amorphous silicon-nitrogen (66 at.% Si and 34 at.% N, ρ = 2.738 g/cm³); ML-r2SCAN (remark: a learned potential made the glass); static dielectric constant 14